cubic HoTe (100)/rhombohedral SnSe (11-20) interface
functional: ML-r2SCAN+rVV10
remark: this method failed a lab check
W_sep: 0.8 J/m2

Ac2O6Rb3Y in #12
functional: ML-r2SCAN
bulk modulus K: 70 GPa

amorphous Na56Hf44 oxide
functional: ML-r2SCAN
remark: a learned potential made the glass
static k value: 13

Ba3F10Tl4 in #139
functional: ML-DD-r2SCANH with spin-orbit coupling
estimated band gap Eg: 6.1 eV

GaNd2O5Zn in #14, (100) slab, from the bulk band edges
functional: ML-HSE06
remark: 4f levels left out
ionization potential (IP): 5.1 eV

cubic KMgF3 (100)/cubic CdTe (110) interface
functional: ML-r2SCAN+rVV10
remark: this method failed a lab check
W_sep: 0.2 J/m2

Ba6Bi4La9PtTe3 in #12
functional: ML-r2SCAN+rVV10
shear modulus of elasticity: 18 GPa

Cl6Li3Rb in #14
functional: ML-r2SCAN+rVV10
effective hole mass: 5 m_0

ScCoSb in F-43m
functional: ML-r2SCAN
bulk resistivity at room temperature: 38 μΩ·cm

a-Se24Si43Te33
functional: ML-r2SCAN+rVV10
remark: a learned potential made the glass
elastic modulus: 22 GPa

rhombohedral RbLaO2 (10-14) with a cubic TiN (100) overlayer
functional: ML-r2SCAN+rVV10 with HSE06 band edges
remark: this method failed a lab check
barrier height ΦBn: 0.9 eV

AlCo6In in #38
functional: ML-r2SCAN
intraband plasma frequency: 5.2 eV

magnesium dititanate in #63
functional: ML-HSE06
remark: without LO-TO splitting
highest optical phonon frequency at Γ: 830 cm^-1

zinc peroxide in #186
functional: ML-r2SCAN+U+rVV10
estimated band gap Eg: 2.3 eV

AlSb/Hg0.4375Zn0.5625Se0.8125Te0.1875 heterojunction, (001) orientation, at the in-plane lattice constant of InAs
functional: ML-HSE06+SOC
remark: this method failed a lab check
conduction band lineup (Hg0.4375Zn0.5625Se0.8125Te0.1875 measured from AlSb): -1.3 eV

Ta3RuRh2 in Imma
functional: ML-r2SCAN
shear modulus of elasticity: 83 GPa